Surrogate-model predictions

Calculations on orthorhombic Ir$_{2}$Si (001)/polar orthorhombic ZrO$_{2}$ (100) with estimated r2SCAN+rVV10 (remark: this method failed a lab check: work of separation) yield an ideal work of separation (W$_{sep}$) of 1.6 J m-2.